# Neural-network predictions for known or invented materials (not first-principles results)

When Al2CuNdLa2O9 (space group No. 13) is calculated with ML-HSE, the electronic permittivity is 5.18.

We ran ML-HSE on GePd7O16 (space group No. 71) and found that its electronic permittivity is 9.2.

We ran ML-HSE on SnGeSe4 (space group P2) and found that its electronic permittivity is 6.89.

We ran ML-HSE06, on the structure from r2SCANh on TiSn3Ir2O13 (space group P-1) and found that its electronic permittivity in HSE06 is 7.19.

When CrZn2MgN4 (space group No. 121) is calculated with ML-r²SCAN, the electronic permittivity is 7.64.

We ran ML-HSE on ordered Hf0.5Ti0.5O2 (space group No. 109) and found that its electronic permittivity is 5.04.

When Ta4Ca3P2O18 (space group No. 15) is calculated with ML-r²SCAN, the electronic permittivity by r2SCAN is 3.65.

When SnScAuSeS2 (space group No. 63) is calculated with ML-r²SCAN, the electronic permittivity by r2SCAN is 12.3.